Surrogate-model predictions

monoclinic HfO2, substitutional Si on the Hf site next to the Cr_i defect by ML-estimated HSE06 => binding energy in the neutral charge state 1.42 eV
4H-SiC, S on C's site next to interstitial Li by estimated HSE06 (remark: shallow levels aren't counted) => distance of the +3/+1 level below the conduction band 1.44 eV